ML-r²SCAN+rVV10 predicts that PrMg(100)/Si(111), fit 2 (remark: this method failed a lab check) has an interfacial work of separation of 2.77 J/m^2.

ML-r²SCAN+rVV10 gives Sn(100)/Cs$_{2}$HgO$_{2}$(001) (remark: this method failed a lab check) an interfacial work of separation of 0.26 J/m^2.

ML-r²SCAN+rVV10 predicts that SrSb$_{2}$O$_{6}$(10-12)/MgGeN$_{2}$(010) (remark: this method failed a lab check) has an interfacial work of separation of 1.76 J/m^2.

ML-r²SCAN+rVV10 predicts that HfS$_{3}$(001)/Rb$_{2}$S(110) (remark: this method failed a lab check) has an interfacial work of separation of 0.31 J/m^2.